At the ML model of a learned potential level, amorphous Sb-S-Si-Ge (28 at.% S, 19 at.% Si and 15 at.% Ge, balance Sb) shows a ρ_mass of 4.10 g/cc.
At the ML-r2SCAN+rVV10 level, Nb2AlC (0001) [P63/mmc]/YNi2 (111) [Fd-3m] (remark: this method failed a lab check) shows a work of separation of 3.79 J/m².
At the ML-r2SCAN+rVV10 level, Bi2Te3 (0001) [R-3m]/Nb3Ge (100) [Pm-3n] (remark: this method failed a lab check) shows a work of separation of 2.00 J/m².
According to ML-r2SCAN meta-GGA, CaRu3Sn2 (P6/mmm) has a ΔHf of -0.10 eV/atom.
According to ML-r2SCAN meta-GGA, Bi5P3 (P63/mcm) has an estimated energy gap of 0.00 eV.
At the ML-r2SCAN with HSE06 band edges level, Zr_Si in BaSi2 (Pnma) (in the growth environment that most promotes this defect) (remark: further charges may be stable) shows a formation energy with the Fermi level at midgap of 2.63 eV.
According to ML-r2SCAN meta-GGA, ScNbS4 (P21212) has an optical dielectric constant of 11.1.
According to ML-HSE06 hybrid DFT, MgV2O6 (C2/m) has a ΔHf of -2.53 eV/atom.
At the ML-r2SCAN meta-GGA level, Y2Mg2Al2N5Cl (R-3m) shows a high-frequency dielectric constant ε∞ (r2SCAN) of 5.07.
According to ML-r2SCAN meta-GGA, Rh4Ga3Si (I4/mmm) has an estimated energy gap of 0.00 eV.
According to ML-r2SCAN meta-GGA, Y4Co3Cu2Ge7Au (Pmmm) has a ΔHf of -0.58 eV/atom.
At the ML-HSE06 hybrid DFT level, Zn2MoO4(TeO3) (P21) shows an estimated energy gap of 4.94 eV.
At the ML-r2SCAN meta-GGA level, Ti4Co5In (P4/mmm) shows a ΔHf of -0.33 eV/atom.
According to ML-r2SCAN meta-GGA, Cs4Fe6BC27Te8 (Pm) has an estimated energy gap of 0.00 eV.
According to ML-r2SCAN meta-GGA, NaVTeO5 (P-1) (remark: without LO-TO splitting) has a highest optical phonon frequency at Γ of 942 1/cm.
At the ML-r2SCAN+rVV10 level, P12H20Cl2N2O2Pd (P21) shows an electron band mass of 6.8 mₑ.